Learned estimates of DFT results for possibly hypothetical materials (not calculations)

We ran ML-DFT (r2SCAN) on C7H11NO4 (P21) and found that its electronic permittivity by r2SCAN is 2.48. When FeGaCr₂Sr₆O₁₂ (#9) is calculated with ML-hybrid DFT (HSE06), the electronic permittivity is 3.89. We ran ML-DFT (r2SCAN) on Mn₃ScLi₄O₁₀ (#174) and found that its electronic permittivity by r2SCAN is 5.85. We ran ML-HSEsol on CuAgTe4W (I-42m) and found that its electronic permittivity is 10.0. We ran ML-DFT (r2SCAN) on InCa₂N₂H (#15) and found that its electronic permittivity by r2SCAN is 5.79. When CdAg₂GeSe₄ (#97) is calculated with ML-DFT (r2SCAN), the electronic permittivity is 9.4. We ran ML-hybrid DFT (HSE06) on FeAlO₅P (#14) and found that its electronic permittivity is 2.59. We ran ML-DFT (r2SCAN) on HgRb₂Cl₄ (#55) and found that its electronic permittivity by r2SCAN is 2.86.